Sc$_{2}$ZrGe$_{4}$ (Pm) by ML-r2SCAN meta-GGA -> plasma energy ħω_p 3.09 eV
Sr$_{5}$As$_{2}$Ir$_{2}$Rh$_{4}$ (Cmcm) by ML-r2SCAN meta-GGA -> plasma energy ħω_p 2.59 eV
NdIrSi$_{3}$ (I4mm) by ML-r2SCAN meta-GGA -> plasma energy ħω_p 4.15 eV
Hf2PdAl3 (P63/mmc) by ML-r2SCAN meta-GGA -> plasma energy ħω_p 3.38 eV
Zr$_{4}$U$_{2}$CN$_{3}$O$_{3}$ (R-3m) by ML-r²SCAN, from the Fermi surface -> mean plasma energy ħω_p 2.76 eV
Nd$_{2}$Y$_{8}$ZnSi$_{3}$ (Amm2) by ML-r2SCAN meta-GGA -> plasma energy ħω_p 1.45 eV
SrYRh$_{2}$Zn (Imm2) by ML-r2SCAN meta-GGA -> plasma energy ħω_p 3.85 eV
GeSe3 (P21/m) by ML-r2SCAN meta-GGA -> plasma energy ħω_p 1.50 eV